Read every value below as a machine-learned estimate of what the stated method would give, not as a calculation or measurement. Some random noise has been added.

The value we adopt for the estimated DFT-r2SCAN segregation energy of the TiZrO4/Ge (100) heterointerface hosting a single Zn atom replacing Ge (remark: an idealized interface; a learned potential made the glass) is -0.3 eV.
We consider the Te_Si substitutional defect in the interfacial region of ZrCr2/Si (100) (remark: an idealized interface), for which the estimated DFT-r2SCAN dopant segregation energy (best interface site relative to the semiconductor interior, negative if the interface is preferred) is -1.8 eV.
In the case of one O atom in an interstitial position at the junction of Al2O3 and Si3Ge (001) (remark: an idealized interface; a learned potential made the glass), the interface segregation energy from estimated DFT-r2SCAN is -1.6 eV.
In this work, the interfacial dopant segregation energy for one Se atom in place of a host Si atom at the boundary between Si (100) and a film of Ni3Ge (remark: an idealized interface) at the estimated DFT-r2SCAN level is -1.2 eV.
The table lists the estimated DFT-r2SCAN segregation energy per atom (most stable interface position minus a position inside the semiconductor) for the Cr/Si (100) interface with the S-on-Si substitution (remark: an idealized interface) as -1.7 eV.
This section concerns the Sn_Si substitutional defect at the interface between Mg (hcp) and Si (100) (remark: an idealized interface), whose segregation energy (minimum dopant energy over interface sites minus its energy within the semiconductor) in estimated DFT-r2SCAN is -0.6 eV.
The estimated DFT-r2SCAN functional places the segregation energy (best interface site versus semiconductor bulk, negative values favour pile-up) for a single P atom replacing Ge in the interfacial region of Ca5Si3/Ge (111) (remark: an idealized interface) at about -1.13 eV.
The minimum segregation energy (interface minus semiconductor interior, at the most favourable site) that estimated DFT-r2SCAN assigns to Al substituting for Si in the interfacial region of K/Si (111) (remark: an idealized interface) is -0.70 eV.
The estimated DFT-r2SCAN value of the interfacial dopant segregation energy for one Pt atom in an interstitial position located at the Si (111)/Pd boundary (remark: an idealized interface) is -2.3 eV.
Going by estimated DFT-r2SCAN, the dopant segregation energy (best interface site relative to the semiconductor interior, negative if the interface is preferred) for the Be-on-Si substitution at the interface of Si (111) with an overlayer of RhSn (remark: an idealized interface) should be -1.7 eV.
The estimated DFT-r2SCAN minimum segregation energy (interface minus semiconductor interior, at the most favourable site) for Ge occupying one Si site at the interface of La on Si (100) (remark: an idealized interface) is -0.5 eV.
The estimated DFT-r2SCAN result for the interfacial dopant segregation energy of the Ga-on-Si substitution where ErSi meets SiGe (100) (remark: an idealized interface) is -0.3 eV.
For an interstitial Al atom at the plane of contact between Sb (arsenic type) and Si (100) (remark: an idealized interface), the estimated DFT-r2SCAN segregation energy (minimum dopant energy over interface sites minus its energy within the semiconductor) is about -2.3 eV.
